# Predictions of a model fitted to DFT

ML-r2SCAN and r2SCAN+rVV10 run on Cd₅Zn₁₀Se₆S₉ (C2/c) finished: static relative permittivity = 9.4
ML-r2SCAN meta-GGA run on SrZn₄Si₁₀O₂₅ (P2/c) finished: static relative permittivity = 5.51
ML-r2SCAN meta-GGA run on Ga₃BiO₆F₂ (Cmmm) finished: static relative permittivity = 15.6
ML-r2SCAN+U run on TiMgLu₂O₆ (P2₁/c) finished: static relative permittivity = 24.7
ML-r2SCAN meta-GGA run on Rb3K4AgF8 (C2/m) finished: static relative permittivity = 7.2
ML-r2SCAN meta-GGA run on AgBSe₂ (I-42d) finished: static relative permittivity = 10.1
ML-r2SCAN+U and HSE06 run on MnB₂S₄O₁₆ (P2₁/c) finished: static relative permittivity = 5.05
ML-r2SCAN+U, with HSE06's ε∞ run on AlSbO₄ (P2₁2₁2) finished: static relative permittivity = 10.7
ML-r2SCAN meta-GGA run on Tl2Al4Se9 (P4/m) finished: static relative permittivity = 19.6
ML-r2SCAN+rVV10 run on Bi₂Sr₄O (Pmmn) finished: static relative permittivity = 20.6
ML-r2SCAN and HSE06 run on BaCo(TaO4)2 (C2/m) finished: static relative permittivity = 19.6
ML-r2SCANh run on EuDyCuS3 (Pnma) finished: static relative permittivity = 14.5
ML-r2SCAN meta-GGA run on Co₅V₄As₅ (I-4) finished: static relative permittivity = 34.6
ML-r2SCAN meta-GGA run on HfPO₄F (Amm2) finished: static relative permittivity = 8.8
ML-r2SCAN and r2SCAN+rVV10 run on Ba2CaZn6P6 (P-3m1) finished: static relative permittivity = 18.6
ML-HSEsol run on SnGe₇P₁₆ (P2/m) finished: static relative permittivity = 10.3
ML-r2SCAN meta-GGA run on RbCaGeInSe₄ (Imma) finished: static relative permittivity = 57.9
ML-PBEsol+U run on NiAc₂O₄ (Cmce) finished: static relative permittivity = 35.9
ML-r2SCAN meta-GGA run on Mg₂P₃Cl (C2/c) finished: static relative permittivity = 10.0
ML-r2SCAN and r2SCAN+rVV10 run on Ge₄Te₃Se (R3m) finished: static relative permittivity = 95
ML-r2SCAN meta-GGA run on CuAu₃S₂ (I4₁/a) finished: static relative permittivity = 10.2
ML-r2SCAN meta-GGA run on Nb₃LaBa₃O₁₂ (R3) finished: static relative permittivity = 50.8
ML-r2SCAN meta-GGA run on Ca4SnSeO5 (Fddd) finished: static relative permittivity = 13.2
ML-r2SCAN meta-GGA run on NaYZrO₃F₂ (Pnma) finished: static relative permittivity = 13.2
ML-r2SCAN meta-GGA run on K₂Si₄O₉ (P-1) finished: static relative permittivity = 5.90
ML-r2SCAN meta-GGA run on VAl₃₈N₃₉ (P31m) finished: static relative permittivity = 8.6
ML-r2SCAN meta-GGA run on V₂Zn₂O₇ (C2/c) finished: static relative permittivity = 9.8
ML-r2SCAN meta-GGA run on Nb₂RuO₆ (P2₁/c) finished: static relative permittivity = 40.8
ML-r2SCAN, with HSE06's ε∞ run on SnAlMg₃₀O₃₂ (P4/mmm) finished: static relative permittivity = 11.9
ML-r2SCAN and r2SCAN+rVV10 run on Zn₂KCs₅I₁₀ (Cmc2₁) finished: static relative permittivity = 6.09
ML-r2SCAN+U, with HSE06's ε∞ run on IrGeO₃ (R-3) finished: static relative permittivity = 11.6
ML-r2SCAN meta-GGA run on Sn₂Ga₂O₇ (Fd-3m) finished: static relative permittivity = 29.1